Machine-learning estimates, not calculations

compound	space group	system	functional	E_bind for E_F at the CBM (energy cost of separating the pair) [eV]
InGaZnO4	P2/m	(Li_Ga–Ge_Ga) defect complex, an ordered alloy	surrogate hybrid DFT (HSE06)	0.9